None of the values below was calculated or measured; each is a machine-learned estimate of what the named method would yield. Some random noise has been added.

In the surrogate HSE06 description of interstitial Cr next to interstitial Ru in zinc-blende GaSb (F-43m), the binding energy of the complex (neutral defects, > 0 is attractive) is 2.09 eV.
As for the carbon–sulfur complex (CGe–SSi) in zinc-blende Si0.5Ge0.5 (ordered alloy phase), the association energy (energy released on pairing) for neutral pair from neutral constituents with surrogate HSE06 comes out at about 1.34 eV.
The surrogate HSE06 number for the association energy (positive = bound) for neutral defects of the Ca_{In}–Cl_{i} complex in ZB InP is 1.5 eV.
Modelling a pair made of Fe on a lattice site and Cr at an interstitial site in germanium (Ge) with surrogate HSE06, one finds that the binding energy Eb (neutral defects, isolated defects minus complex) is 2.4 eV.
